Crystal, Symmetry, Case, Method, Remark, Result
orthorhombic NdIrOS2(100) slab, "Pnma, #62", from the bulk band edges, ML-HSE06 hybrid DFT, 4f levels left out, VBM depth below vacuum 5.18 eV
Hg0.0625Zn0.9375Se0.5Te0.5/InP heterostructure (substrate: InAs(001)), -, -, ML-HSE06+SOC, this method failed a lab check, valence band discontinuity ΔEv (positive if higher in Hg0.0625Zn0.9375Se0.5Te0.5) 0.07 eV
cubic Cs4(SO4)Te, "P213, #198", -, ML-r2SCAN meta-GGA, -, static dielectric constant ε0 7.3
"amorphous SiO2/HfO2 with a mixed-oxide dipole layer (75% Ga, 25% C)", -, -, ML-r2SCAN meta-GGA, a learned potential made the glass; this method failed a lab check; the HfO2 is largely crystalline, change in threshold voltage 0.055 V
orthorhombic P, "Cmce, #64", dilute substitutional B dopant, ML-r2SCAN+rVV10, -, ΔH_sol (elemental solute reference) 0.88 eV
SiAgSnAs3, Cc, -, ML-r2SCAN+rVV10, -, formation enthalpy -0.02 eV per atom
rhombohedral NaErS2(10-14)/rhombohedral Bi2GeTe4(0001) interface, -, -, ML-r2SCAN+rVV10 with HSE06 band edges, 4f levels left out, valence band discontinuity ΔEv (positive if higher in NaErS2) -0.62 eV
orthorhombic CoB(001) on rhombohedral RbTmO2(10-11), -, -, ML-r2SCAN+rVV10 with HSE06 band edges, this method failed a lab check; 4f levels left out, Schottky barrier Φn 2.04 eV
triclinic NbAsF10, "P-1, #2", -, ML-r2SCAN and r2SCAN+rVV10, -, high-frequency dielectric constant 2.13
orthorhombic Mo2C(101) deposited on hexagonal MoSe2(0001), -, -, ML-r2SCAN+rVV10, this method failed a lab check, work of separation 1.44 J m⁻²
K2AuGa, P4/nmm, -, ML-r2SCAN+rVV10, -, bulk modulus K 11.9 GPa
tetragonal NaLi2PTe4, "I-42m, #121", -, ML-r2SCAN meta-GGA, -, ε∞ (r2SCAN) 6.69
tetragonal MgAgAlGe2, "I-4m2, #119", -, ML-r2SCAN meta-GGA, -, estimated band-gap energy 0.00 eV
tetragonal KNaH4F6, "P4/nmm, #129", -, ML-HSE06 hybrid DFT, -, formation enthalpy -2.09 eV per atom
Ca2BiV3O11, R3, "Bi vacancy, in the growth that favours it most", ML-r2SCAN with HSE06 band edges, further charges may be stable, defect formation energy at mid-gap 2.49 eV
RbBiMo2O8, P2/c, -, ML-HSE06 hybrid DFT, -, estimated band-gap energy 3.78 eV